Estimates, from a fitted model

For each compound: ML-estimated fundamental gap [eV]; ML-estimated volume per atom [Å³]
Zr0.96Sn0.04Se2, 1.08 25
CsKS, 3.22 36
HgAg$_2$(PS$_3$)$_2$, 2.25 22
Ag$_2$Se$_4$Zn$_3$, 1.77 23
Ba$_3$Sb$_2$, 0.81 42
Sc$_2$S$_{1.5}$Se$_{1.5}$, 1.76 23
Cs$_3$Yb$_2$Br$_9$, 3.16 37
K$_2$Sb$_{3.6}$As$_{0.4}$S$_7$, 1.87 27
Zn$_2$TeSe, 2.23 25
CsNa$_2$Y$_2$Ag$_3$S$_6$, 2.60 23
CsCeCdS$_3$, 2.67 30
CoS$_{0.9}$H$_{0.1}$O$_4$, 3.75 11.4
Ga$_2$SnS$_5$, 2.48 23
CsNbMoO$_6$, 3.27 16.5
Nb$_4$Tl$_2$AgP$_3$S$_7$, 0.90 21
Ca6TlN7C2 [P21212], 2.47 15.9
Sr$_2$AsSbSe$_5$, 1.31 28
Zn$_4$As$_2$H$_3$ [Pa$\bar{3}$], 1.98 16.0
LiInS$_{1.4}$Se$_{0.6}$, 3.19 23
GeMg0.58Mn0.42N2, 2.89 12.0
Ga$_{0.6}$Sb$_{1.4}$Se$_{0.3}$, 0.65 29
Cs3Ag2Bi5Te10, 0.40 36
LiH$_4$SePO$_4$, 5.19 11.5
Ne$_{0.9}$Ca$_{0.1}$, 14.24 19.2